{"formula": "RuMgLa4", "sg": "No. 216", "case": "interchange of one La atom and one Mg atom, charge: 0", "xc": "ML-r2SCAN", "energy cost of swapping two nearby atoms [eV]": 0.73}
{"formula": "Ba3Ir in contact with a-Al2O3", "xc": "ML-r2SCAN", "remark": "a learned potential made the glass; this method failed a lab check", "effective work function (EWF) [eV]": 3.24}
{"formula": "Gd4As3S", "sg": "No. 65", "xc": "ML-PBEsol", "electron-phonon resistivity at 300 K [μΩ-cm]": 20.4}
{"formula": "amorphous Si0.58Mg0.22Ta0.2O1.04N0.56", "xc": "an ML model of a learned potential", "density [g/cm3]": 4.06}
{"formula": "TiN(110) contact to monolayer SnSe", "xc": "ML-r2SCAN+rVV10 with HSE06 band edges", "remark": "this method failed a lab check", "barrier height Φ_Bn [eV]": 0.80}
{"formula": "TiTe2 contact to monolayer InSe", "xc": "ML-r2SCAN+rVV10 with HSE06 band edges", "remark": "this method failed a lab check", "barrier height Φ_Bn [eV]": 0.92}
{"formula": "VIrGa7O8", "sg": "No. 216", "xc": "ML-r2SCAN+U and HSE06", "low-frequency dielectric constant": 12.7}
{"formula": "KF(100) [Fm-3m] on an AgYTe2(100) [P-42_1m] substrate", "xc": "ML-r2SCAN+rVV10 with HSE06 band edges", "ΔE_v (KF relative to AgYTe2) [eV]": -1.92}
{"formula": "Sr3InC3N3", "sg": "No. 176", "case": "Sr vacancy migration, ion charge: 2, path: the easiest", "xc": "ML-HSE06 on a learned potential's paths", "diffusion energy barrier [eV]": 1.15}
{"formula": "lithium tetrathioantimonate(100) surface", "sg": "No. 31", "case": "from the bulk band edges", "xc": "ML-HSE06", "IP [eV]": 6.78}
{"formula": "amorphous ZnO-Al2O3 (31.6 mol% Al2O3, balance ZnO)", "xc": "ML-r2SCAN+rVV10", "remark": "a learned potential made the glass", "per-atom formation energy [eV/atom]": -2.44}
{"formula": "HgOHBr", "sg": "No. 161", "case": "at 300 K", "xc": "ML-r2SCAN", "monoisotopic lattice thermal conductivity [W/(m K)]": 1.11}
{"formula": "Pd3MgBa2As4", "sg": "No. 115", "xc": "ML-r2SCAN", "Drude plasma frequency [eV]": 3.38}
{"formula": "BaSb2F12", "sg": "P-1", "case": "La on Ba's site, in the growth that favours it most", "xc": "ML-r2SCAN+rVV10 with HSE06 band edges", "remark": "further charges may be stable", "defect formation enthalpy with the Fermi energy at midgap [eV]": -0.55}
{"formula": "Hf5MoGe4", "sg": "P-3m1", "case": "(20-21) surface", "xc": "ML-r2SCAN", "E_vac − E_F [eV]": 4.00}
{"formula": "Sr6Sn2NF", "sg": "Fm-3m", "xc": "ML-r2SCAN+rVV10", "hole effective mass m_p* [m₀]": 0.142}
{"formula": "Rh2Ga3RuY3", "sg": "No. 166", "xc": "ML-r2SCAN", "shear modulus [GPa]": 42.5}
{"formula": "amorphous ZrO2-HfO2-Sc2O3 (46.1 mol% HfO2 and 4.7 mol% Sc2O3, balance ZrO2)", "xc": "ML-r2SCAN+rVV10", "remark": "a learned potential made the glass", "density [g/cm3]": 7.16}
{"formula": "Ga3In2Sc3O12", "sg": "No. 230", "xc": "ML-r2SCAN, quasi-harmonic to first order", "mean linear thermal expansion coefficient at 300 K from r2SCAN [10⁻⁶/K]": 9.2}
{"formula": "Sn3Mg on amorphous SiO2", "xc": "ML-r2SCAN", "remark": "a learned potential made the glass; this method failed a lab check", "effective work function (EWF) [eV]": 3.75}
{"formula": "β-Al1.5In0.5O3/β-In0.25Ga1.75O3 on β-Al1.25Ga0.75O3(−201)", "xc": "an ML model of a dielectric-dependent hybrid + SOC", "remark": "this method failed a lab check", "ΔE_c (β-In0.25Ga1.75O3 relative to β-Al1.5In0.5O3) [eV]": -1.02}
{"formula": "GaSb/ZnSe heterojunction, pseudomorphic on InP(001)", "xc": "ML-HSE06 + SOC", "remark": "this method failed a lab check", "ΔE_v (GaSb relative to ZnSe) [eV]": 1.60}
{"formula": "amorphous Sb56W30As14", "xc": "ML-r2SCAN with HSE06's shift", "remark": "a learned potential made the glass; this method failed a lab check", "estimated band gap energy by the Tauc method [eV]": 1.27}
{"formula": "Nb2GaC(0001) [P6_3/mmc] on a Te2SO7(010) [Pmn2_1] substrate", "xc": "ML-r2SCAN+rVV10", "remark": "this method failed a lab check", "interfacial work of separation [J/m^2]": 1.98}